* PdLa2MgO6 (#14): ML-r2SCAN meta-GGA lattice vibrational free energy at 298 K 32 meV atom⁻¹